Within ML-r²SCAN+rVV10, a-Al₃₁.₉Li₁₀Si₁.₇O₅₆.₃ (remark: a learned potential made the glass) is found to have a formation energy of -3.08 eV/atom. Within ML-HSE06 hybrid DFT, ZnBe₇Cs₈As₄P₄ (P-1) is found to have a predicted band gap of 2.05 eV.